Surrogate-model predictions

monoclinic Ga2O3, nearest-neighbour configuration of the N_O substitutional defect and one O atom in an interstitial position
functional: surrogate HSE06
binding energy of the 0 complex: 0.65 eV

monoclinic ZrO2, Mn in place of one Zr atom beside substitutional In on the Zr sublattice
functional: estimated HSE06
binding energy (positive if they attract) (In_Zr(-1) + Mn_Zr(-2) → In_Zr–Mn_Zr(-3)): -0.32 eV

cubic ZnSe, Al on the Zn site next to a Te atom occupying a Se site
functional: ML-estimated HSE06
binding energy (positive if they attract) (Al_Zn(+1) + Te_Se(0) → Al_Zn–Te_Se(+1)): 0.1 eV

monoclinic HfO2 (P21/c), P on Hf's site next to interstitial Cu
functional: surrogate HSE06
binding energy (positive if they attract) (Fermi level at the host's own trapped hole's level): 0.01 eV

wurtzite AlN, Ti_Al-Li_i pair
functional: surrogate HSE06
reaction energy gain for Ti_Al(+1) + Li_i(+1) → Ti_Al–Li_i(+2): -0.47 eV

4H-SiC, Sb on Si's site next to Sr on C's site
functional: ML-predicted HSE06
energy gain upon Sb_Si(+1) + Sr_C(-1) → Sb_Si–Sr_C(0): 1.05 eV

zinc-blende GaAs (F-43m), Te at a site normally held by As immediately neighbouring an interstitial Cu atom
functional: ML-HSE06
binding energy (positive if they attract) (between neutral defects): 0.54 eV

diamond-cubic Ge (Fd-3m), 1NN complex of S at a site normally held by Ge with a single Be interstitial
functional: surrogate HSE06
binding energy (positive if they attract) (Fermi level at mid-gap): 1.33 eV

wurtzite GaN, nearest-neighbour pair of the Be interstitial and interstitial H
functional: surrogate HSE06
pair binding energy (Be_i(+2) + H_i(+1) → Be_i–H_i(+3)): -0.73 eV

diamond, As replacing a C atom next to Au substituting for C
functional: ML-HSE06
binding energy (positive if they attract) (As_C(+1) + Au_C(-1) → As_C–Au_C(0)): 2.85 eV

InGaZnO4 (P2/m), B on Ga's site next to Lu on Ga's site, an ordered alloy
functional: surrogate HSE06
fixed-charge binding energy (q = +1): 0.49 eV

zinc-blende GaP, C-on-Ga substitution adjacent to one Mg atom in place of a host Ga atom
functional: ML-HSE06
neutral complex dissociation energy: 2.23 eV

alpha-Al2O3, Be_Al-Li_i pair
functional: surrogate HSE06
binding energy (attraction positive) for Be_Al(-1) + Li_i(+1) → Be_Al–Li_i(0): 1.03 eV

CuAu-type InGaAs2, single Lu atom replacing In and Re occupying one Ga site on neighbouring sites, an ordered alloy
functional: ML-HSE06
defect-pair binding energy for Lu_In(0) + Re_Ga(0) → Lu_In–Re_Ga(0): 0.08 eV

HfZrO4 (Pc), Cd_Hf-Sr_Hf pair, an ordered alloy
functional: ML-estimated HSE06
binding energy of the neutral pair: 0.9 eV

silicon, P in place of one Si atom next to a Co atom at an interstitial site
functional: surrogate HSE06
binding energy (positive if they attract) (between neutral defects): 0.24 eV

SiGe, ordered as zinc blende (the real alloy is random), single O interstitial in the first coordination shell of interstitial F
functional: ML-predicted HSE06
stabilization energy of the pair in F_i(-1) + O_i(0) → F_i–O_i(-1): 0.48 eV

rock-salt MgO, Hf substituting for Mg paired with substitutional Sc on the Mg sublattice
functional: ML-predicted HSE06
charge-conserving binding energy for Hf_Mg(+1) + Sc_Mg(+1) → Hf_Mg–Sc_Mg(+2): -0.32 eV

tetragonal rutile SnO2, Mg on Sn's site next to interstitial Cu
functional: ML-estimated HSE06
binding energy, neutral complex from neutral partners: 4.92 eV

β-Si3N4, Cr_i-H_i complex
functional: surrogate HSE06
energy lowering upon pairing, Cr_i(+1) + H_i(+1) → Cr_i–H_i(+2): -0.39 eV

wurtzite BeO (P63mc), interstitial Cl beside a V_O vacancy
functional: ML-predicted HSE06
binding energy (positive if they attract) (v_O(0) + Cl_i(+1) → v_O–Cl_i(+1)): 3.46 eV

zinc-blende ZnS, interstitial Cr directly beside one H atom in an interstitial position
functional: surrogate HSE06
defect-pair binding energy for Cr_i(+2) + H_i(+1) → Cr_i–H_i(+3): -0.74 eV

alpha-quartz SiO2 (P3221), vacancy on the O site paired with a Cr interstitial
functional: ML-HSE06
binding energy (positive if they attract) (v_O(0) + Cr_i(-1) → v_O–Cr_i(-1)): 1.37 eV

bixbyite Sc2O3, vacancy of Sc next to interstitial C
functional: surrogate HSE06
fixed-charge binding energy for v_Sc(-3) + C_i(+1) → v_Sc–C_i(-2): 2.83 eV